Estimated by a model fitted to DFT

ML-r2SCAN predicts that Ru on the Si site paired with a Si vacancy in CoSi2 (fluorite-type) has a long-range migration barrier of 1.99 eV.